amorphous Mg18Sb36Nb46 / ML-r2SCAN+rVV10 (remark: a learned potential made the glass) / mean bond length: 2.927 Å